According to ML-DD-RSH-CAM with spin-orbit coupling, V₂HfO₇ in Cmcm, No. 63 has an estimated band gap of 5.82 eV.
According to ML-DFT-HSE06, KGdThTe6 in Amm2 has an estimated band gap of 0.00 eV.